Estimated by a model fitted to DFT

* 4H-SiC, In–F defect pair (In(C)–F(C)): ML-estimated HSE06 (remark: shallow levels aren't counted) (3+/2+) level relative to the valence band maximum 0.23 eV
* GaN, vanadium at an interstitial site paired with H at an interstitial site: surrogate HSE06 (remark: shallow levels aren't counted) (2+/+) level relative to the valence band maximum 2.03 eV
* beta-Si3N4, Zr–Sn defect pair (Zr(Si)–Sn(Si)): surrogate HSE06 (remark: shallow levels aren't counted) (+/0) level relative to the valence band maximum 0 eV
* corundum (Al2O3), Cr–Te defect pair (Cr(i)–Te(O)): ML-predicted HSE06 (remark: shallow levels aren't counted) (0/−) level relative to the valence band maximum 7.37 eV
* diamond (C), Mn–Mn defect pair (Mn(i)–Mn(i)): ML-HSE06 (remark: shallow levels aren't counted) (2+/+) level relative to the valence band maximum 2.63 eV
* beta-Ga2O3, N–Mo defect pair (N(O)–Mo(Ga)): ML-estimated HSE06 (remark: shallow levels aren't counted) (2+/+) level relative to the valence band maximum 2.23 eV
* AlN, H–Cl defect pair (H(i)–Cl(i)): ML-HSE06 (remark: shallow levels aren't counted) (0/2−) level relative to the valence band maximum 4.13 eV
* MgO (Fm-3m), C on O's site next to Hf on Mg's site: estimated HSE06 (remark: shallow levels aren't counted) (2+/+) level relative to the valence band maximum 2.05 eV
* Si, Cu–Bi defect pair (Cu(i)–Bi(Si)): surrogate HSE06 (remark: shallow levels aren't counted) (+/0) level relative to the valence band maximum 0.81 eV
* monoclinic HfZrO4 (Pc), Zn–Ti defect pair (Zn(Hf)–Ti(Hf)), atomically ordered alloy: ML-estimated HSE06 (remark: shallow levels aren't counted) (3+/2+) level relative to the valence band maximum 0.33 eV
* zinc-blende BAs, H–Mn defect pair (H(i)–Mn(B)): surrogate HSE06 (remark: shallow levels aren't counted) (0/−) level relative to the valence band maximum 0.9 eV
* tetragonal SrTiO3 (I4/mcm), Fe on Ti's site next to interstitial F: ML-estimated HSE06 (remark: shallow levels aren't counted) (+/0) level relative to the valence band maximum 0.73 eV